We used a machine-learned model to estimate what the named method would give for every value below; these are not calculations or measurements. Some random noise has been added.

For K(110)/TiAl-ended antiperovskite-type Ti3AlC(001) with F impurities at 7.2e14 cm⁻² between film and substrate (remark: this method has passed no lab check, and failed one on pairs that react), the relaxed separation work (lower of the values for leaving the impurity on the film or on the substrate) expected from surrogate r2SCAN+rVV10 is 0.5 J/m².
The short answer is that the surrogate HSE06 pair binding strength (energy by which the neutral pair lies below its separate neutral constituents) for an extra H atom between lattice sites immediately neighbouring substitutional Ru on the Si site in SiGe, ordered as zinc blende (the real alloy is random) is 1.9 eV.
The surrogate r2SCAN prediction for the relaxed work of separation of a layer of Ir(001) on a substrate of rock salt-type VN(110) with N at 0.45 monolayer coverage sandwiched between them (remark: not checked against measurements) is 2.08 J/m2.
The relaxed work of separation (impurity left on the energetically preferred surface) that surrogate r2SCAN assigns to Au(111) on Nb-ended NbB2(0001) (aluminium diboride structure) with 11.0 Cl atoms per square nanometre trapped beneath the film (remark: not checked against measurements) is 0.0 J/m2.
We report the surrogate HSE06 neutral complex binding energy for the nearest-neighbour pair of substitutional Sc and an interstitial C atom in silicon as 2.9 eV.
Result for a vacancy whose nearest neighbours include one As in Si (Fd-3m) after capturing an interstitial Pt atom, surrogate HSE06 level, interstitial trapping energy (energy before capture minus energy after, neutral charge states throughout): 4.69 eV.
If you need the work of separation after relaxation for rutile-type ZnF2(110) covered first with P at 10.9 atoms per nm² and then with Fe(110) (remark: not checked against measurements), surrogate r2SCAN gives 0.1 J/m2.
We consider the complex formed when the S interstitial joins the vacancy-dopant cluster PV in silicon (remark: all defects neutral), for which the surrogate HSE06 incremental interstitial binding energy is 5.1 eV.
Q: What is the surrogate HSE06 pair stabilization energy (energy saved by combining two neutral defects into a neutral complex) for the F_i defect immediately neighbouring the Ni_i defect in bulk 2H-WSe2? A: 0.82 eV.
The surrogate HSE06 prediction for the pairwise binding energy of SiGe with the P_Ge substitutional defect sitting right next to one Cd atom in place of a host Si atom (remark: all defects neutral) is about 1.9 eV.
For the nearest-neighbour pair of In substituting for Al and an extra S atom between lattice sites in zinc-blende AlAs (remark: all defects neutral), we find the surrogate HSE06 pair binding energy to be 0.7 eV.
Within the surrogate HSE06 approximation, the neutral-pair binding energy (positive when the pair is more stable than its separate neutral parts) for a defect pair in Si with a substitutional Cd atom next to one Cr atom in an interstitial position takes the value about 2.1 eV.
